1. hexagonal NbVB4 (space group P6/mmm): ML-r2SCAN meta-GGA average sound velocity 6.7 km s⁻¹
2. monoclinic Sr2Al2In3Si (space group Cm): ML-r2SCAN meta-GGA average sound velocity 2.7 km s⁻¹
3. B2FeRh (space group P4/mmm): ML-r2SCAN meta-GGA average sound velocity 4.4 km s⁻¹
4. tetragonal Sr4Cr3Hg2N3 (space group I-4): ML-r2SCAN meta-GGA average sound velocity 2.6 km s⁻¹
5. rhombohedral IrIn2VO6 (space group R3): ML-r2SCAN+U average sound velocity 3.1 km s⁻¹
6. tetragonal SrZnAsF (space group P4/nmm): ML-r2SCAN meta-GGA average sound velocity 2.8 km s⁻¹
7. orthorhombic Gd2Si5In (space group Cmcm): ML-r2SCAN meta-GGA average sound velocity 3.1 km s⁻¹
8. trigonal Ba2Ni3RhZn4 (space group P3m1): ML-r2SCAN meta-GGA average sound velocity 2.1 km s⁻¹
9. tetragonal PLa19 (space group P4/mmm): ML-r2SCAN meta-GGA average sound velocity 1.8 km s⁻¹
10. cubic Ta2CuZn (space group Fm-3m): ML-r2SCAN meta-GGA average sound velocity 2.1 km s⁻¹
11. LuPt3 (space group Pm-3m): ML-r2SCAN meta-GGA average sound velocity 2.4 km s⁻¹
12. monoclinic PbNiSi2O6 (space group C2/c): ML-r2SCAN+U average sound velocity 3.6 km s⁻¹
13. rhombohedral MgPd5In4 (space group R3m): ML-r2SCAN meta-GGA average sound velocity 2.0 km s⁻¹
14. MgSnTe2 (space group R-3m): ML-r2SCAN meta-GGA average sound velocity 2.4 km s⁻¹
15. CaY12Co6 (space group Im-3): ML-r2SCAN meta-GGA average sound velocity 2.3 km s⁻¹
16. orthorhombic RbCuNpS3 (space group Cmcm): ML-r2SCAN meta-GGA average sound velocity 2.3 km s⁻¹
17. orthorhombic ZrMoN2 (space group Pnma): ML-r2SCAN meta-GGA average sound velocity 5.0 km s⁻¹
18. monoclinic Cu2Pt4O15 (space group C2/c): ML-r2SCAN meta-GGA average sound velocity 3.0 km s⁻¹
19. tetragonal La2PbS5 (space group I4/mmm): ML-r2SCAN meta-GGA average sound velocity 2.7 km s⁻¹
20. hexagonal Mg3Ni2CuIn3 (space group P-62m): ML-r2SCAN meta-GGA average sound velocity 2.8 km s⁻¹
21. Sr2NbSn2 (space group C2/m): ML-r2SCAN meta-GGA average sound velocity 2.4 km s⁻¹
22. monoclinic Sc5Mn4Al18Ni3Pt6 (space group Cm): ML-r2SCAN meta-GGA average sound velocity 3.4 km s⁻¹
23. Ba2GaGeN (space group P21/m): ML-r2SCAN+rVV10 average sound velocity 2.5 km s⁻¹
24. rhombohedral Ba2RhPtZn6 (space group R-3m): ML-r2SCAN meta-GGA average sound velocity 2.0 km s⁻¹